{"compound": "K2BaBr4", "space_group": "Pbam", "method": "ML-r2SCAN meta-GGA", "r2SCAN gap without the coupling [eV]": 4.92}
{"compound": "RaSrAl4S8", "space_group": "Imm2", "method": "ML-r2SCAN meta-GGA", "r2SCAN gap without the coupling [eV]": 3.78}
{"compound": "Ga2S3", "space_group": "C2/m", "method": "ML-r2SCAN meta-GGA", "r2SCAN gap without the coupling [eV]": 1.68}
{"compound": "Fr2Na3Tl3I8", "space_group": "C2/c", "method": "ML-r2SCAN meta-GGA", "r2SCAN gap without the coupling [eV]": 3.40}
{"compound": "Li3Sr2TaN4", "space_group": "Pnnm", "method": "ML-r2SCAN meta-GGA", "r2SCAN gap without the coupling [eV]": 2.73}
{"compound": "Ca2Mg4MnBeSe8", "space_group": "P21/m", "method": "ML-r2SCAN meta-GGA", "r2SCAN gap without the coupling [eV]": 2.15}
{"compound": "Na4Pd(PO4)2", "space_group": "P212121", "method": "ML-r2SCAN meta-GGA", "r2SCAN gap without the coupling [eV]": 2.25}
{"compound": "RbZn4(BO3)(PO4)2", "space_group": "P21/m", "method": "ML-r2SCAN meta-GGA", "r2SCAN gap without the coupling [eV]": 4.08}